Estimates, from a fitted model

# ML-estimated band gap [eV]; ML-estimated high-frequency dielectric constant; ML-estimated Debye characteristic temperature [K]
SrBaCu2S4: 1.6 6.3 281
Sm2Se4O11: 4.4 3.71 276
Sr2Sb6H4Te13: 0.64 15.8 156
CdBrCl: 5.0 3.63 163
Fe1.98Tm0.02Se3: 0.66 11.9 218
K2CaN4O12: 4.4 2.31 285
Bi2As4O13: 3.5 4.30 365
Pr2SnW3O13: 3.6 4.37 326
In0.53Ga0.6As0.47P0.4: 1.1 11.4 288
Ca4NdGa2.31B0.69O10 (Cm): 5.1 3.29 453
SnH3CI3: 2.1 4.65 132
Rb3Mo1.95Te0.05Br9: 2.2 3.62 135
K3Bi2Cl9: 3.1 3.38 167
Rb0.9K0.1I: 5.7 2.63 110
In0.96Ga0.04As: 0.44 12.2 245
K2Te0.7S0.3: 2.0 3.27 178